Estimates, from a fitted model

compound | ML-estimated direct gap [eV]
Al$_{1.45}$Ga$_{0.55}$O$_3$, 7.4
Sn$_{0.96}$In$_{0.04}$S, 1.3
LaBiS3, 1.3
(CH$_3$NH$_3$)$_3$Bi$_2$Cl$_9$, 3.9
ordered CsTe$_{0.5}$S$_{1.5}$, 2.7
ScErO$_3$, 6.3
BiS$_{0.3}$Se$_{0.7}$I, 1.4
sodium zirconate, 5.6
GaSmBa$_3$S$_6$ [R-3c, No. 167], 3.1
LaSr$_2$S$_6$Sb, 2.4
Mo$_4$Ni$_2$O$_{11}$, 2.0
Cd$_3$S$_2$Br$_2$, 3.3
SnS$_{0.48}$Se$_{0.52}$ [Pnma, No. 62], 1.1
(CH$_3$NH$_3$)$_3$Bi$_2$Br$_9$, 3.1
FeZn$_9$LiSb$_3$As$_4$, 0.74
Br$_2$O$_7$, 4.2
Dy$_2$K$_3$Cl$_9$, 6.3
Bi$_2$Mn$_2$Se$_5$, 0.9
Zn0.8Fe0.2S, 2.4
ZnAl$_{0.5}$Ga$_{1.5}$O$_4$ [Fd-3m, No. 227], 5.4
GeS$_{0.6}$Se$_{0.4}$, 1.4
RbGeTaS$_{4.92}$O$_{0.08}$, 2.1
Ta$_2$Cs$_3$AsSe$_{11}$, 1.8
Co$_7$Ca$_8$O$_{21}$, 1.1